Machine-learning estimates for possibly hypothetical materials

Compound; Method; Remark; Vt shift [V]
amorphous SiO2/HfO2 with an oxide layer of 75% U and 25% Al; ML-DFT (r2SCAN); "a learned potential made the glass; this method failed a lab check; the HfO2 is largely crystalline"; -0.12
amorphous SiO2/HfO2 stack with an oxide layer whose cations are 75% tantalum and 25% boron; ML-DFT (r2SCAN); "a learned potential made the glass; this method failed a lab check; the HfO2 is largely crystalline"; -0.21
amorphous SiO2/HfO2 stack with an oxide layer whose cations are 50% magnesium and 50% molybdenum; ML-DFT (r2SCAN); "a learned potential made the glass; this method failed a lab check; the HfO2 is largely crystalline"; -0.23
amorphous SiO2/HfO2 stack with an oxide layer whose cations are 75% boron and 25% yttrium; ML-DFT (r2SCAN); "a learned potential made the glass; this method failed a lab check; the HfO2 is largely crystalline"; -0.23
amorphous SiO2/HfO2 stack with an oxide layer whose cations are 75% polonium and 25% boron; ML-DFT (r2SCAN); "a learned potential made the glass; this method failed a lab check; the HfO2 is largely crystalline"; -0.89
amorphous SiO2/HfO2 stack with an oxide layer whose cations are 75% germanium and 25% zirconium; ML-DFT (r2SCAN); "a learned potential made the glass; this method failed a lab check; the HfO2 is largely crystalline"; -0.08
amorphous SiO2/HfO2 stack with an oxide layer whose cations are 75% sodium and 25% vanadium; ML-DFT (r2SCAN); "a learned potential made the glass; this method failed a lab check; the HfO2 is largely crystalline"; -1.34
amorphous SiO2/HfO2 stack with an oxide layer whose cations are 50% carbon and 50% calcium; ML-DFT (r2SCAN); "a learned potential made the glass; this method failed a lab check; the HfO2 is largely crystalline"; -0.77
amorphous SiO2/HfO2 with an oxide layer of 50% Ga and 50% Pr; ML-DFT (r2SCAN); "a learned potential made the glass; this method failed a lab check; the HfO2 is largely crystalline"; -0.33
a-SiO2/zirconium oxide/a-HfO2 heterostructure; ML-DFT (r2SCAN); "a learned potential made the glass; this method failed a lab check; the HfO2 is largely crystalline"; -0.09
amorphous SiO2/HfO2 stack with an oxide layer whose cations are 75% yttrium and 25% lutetium; ML-DFT (r2SCAN); "a learned potential made the glass; this method failed a lab check; the HfO2 is largely crystalline"; -0.35
amorphous SiO2/HfO2 interface with 10.9×10¹⁴ cations per cm² (50% Be, 50% Na) added as an oxide layer; ML-DFT (r2SCAN); "a learned potential made the glass; this method failed a lab check; the HfO2 is largely crystalline"; -0.87